| formula | symmetry | functional | static ε$_r$ |
|---|---|---|---|
| hafnium pyrovanadate | P$\bar{1}$, triclinic | ML-DFT (r2SCAN) | 14 |
| CaPbHgO$_4$ | P2/m, monoclinic | ML-hybrid DFT (HSE06) | 12 |